Calculated results with some random noise added

According to approximate HSE06, the C$_{\mathrm{As}}$–C$_{\mathrm{As}}$ complex in cubic BAs has a binding energy (> 0 is attractive) for C$_{\mathrm{As}}^{-1}$ + C$_{\mathrm{As}}^{-1}$ + 2 h⁺ → (C$_{\mathrm{As}}$-C$_{\mathrm{As}}$)$^{0}$ of -0.39 eV.
At the approximate HSE06 level, In$_{\mathrm{i}}$ migration in zincblende GaP in F-43m (+1 charge state) shows an E$_{mig}$ for 3D diffusion of 1.12 eV.